Crystal  Space group  Functional  Remark  Predicted band-gap energy [eV]
tetragonal Al2 Cu4 Ir6 Si10 Zn3  P4/nmm, No. 129  ML-DFT-HSE06  -  0.0
rhombohedral Ge2 O3 Sr1  R3̄, No. 148  ML-HSE06+D3  -  2.6
monoclinic Ag2 Cd1 S2 Se2 Sn1  C2, No. 5  ML-GW (G0W0 from HSE06)  -  1.3
tetragonal Al2 Ga4 Ir1 O15 Os2  I4̄, No. 82  ML-DFT-HSE06  -  1.4
monoclinic F3 La12 O28 P3 Si8  C2, No. 5  ML-DFT-HSE06  -  3.1
NiBe3BrSF9  P3c1  ML-DFT-HSE06  -  2.6
orthorhombic C2 K1 Nd1 O6  Pmn2₁, No. 31  ML-evGW0  4f levels left out  8.5
Rb2Sr7V8O21F11  Pm  ML-DFT-HSE06  -  2.3
NaMn3InO8  P21  ML-DFT-HSE06  -  3.1
Y2VZnN  P4/mmm  ML-DFT-HSE06  -  0.0
tetragonal Cs4 Cu1 O8 Rb2 Sn2  P4₂/mnm, No. 136  ML-DFT-HSE06  -  3.4
monoclinic La2 Mg3 N4  C2/m, No. 12  ML-DFT-HSE06  -  1.6
cubic Cs3 Ge1 Rb1 Si3  P4̄3n, No. 218  ML-DFT-HSE06  -  2.0
SrSn7Nb8O28  C2  ML-DFT-HSE06  -  2.8
triclinic As10 Ba6 Hg1 La2  P1̄, No. 2  ML-DFT-HSE06  -  0.9
monoclinic Bi1 Sb2 Se2  C2/m, No. 12  ML-DFT-HSE06  -  0.0
cubic Au4 O4 S1 Te1  P2₁3, No. 198  ML-DD-r2SCANH with spin-orbit coupling  -  1.6
monoclinic Ba5 Cr1 Lu1 O12 Pu1  C2/c, No. 15  ML-DFT-HSE06  -  2.3
KRbGeCl4  Fmm2  ML-G0W0 with spin-orbit coupling  -  3.6
trigonal Sr₂(SO₄)₂·H₂O  P3₁, No. 144  ML-DFT-HSE06  -  7.6
monoclinic F5 Ge1 Li1  C2/c, No. 15  ML-DFT-HSE06  -  8.1
BiTiNbO6  P-31c  ML-DFT-HSE06  -  2.8
tetragonal Al32 Ge16 S1 Se15  P4̄, No. 81  ML-HSEsol  -  1.7
orthorhombic Ge10 Si1 Sn1  C222₁, No. 20  ML-DFT-HSE06  -  0.8
monoclinic La1 Na1 Se4 Sr2  P2/m, No. 10  ML-DFT-HSE06  -  2.6
Ac2LaBi3TeO8  P21/m  ML-DFT-HSE06  -  1.3
tetragonal Be1 Mg2 S4 Zn1  I4̄2m, No. 121  ML-QSGW  -  5.7
monoclinic C₈H₁₀N₂O₂  P2₁, No. 4  ML-DD-RSH-CAM with spin-orbit coupling  -  6.9
monoclinic Al5 As1 O5  Cm, No. 8  ML-DD-r2SCANH  -  2.7
MnTh14ZrO32  P1  ML-DFT-HSE06  -  3.1
Ag2Pd(SeO4)2  P-1  ML-DFT-HSE06  -  2.8
rhombohedral Mg16 O48 Si1 Sn15  R3, No. 146  ML-DFT-HSE06  -  4.4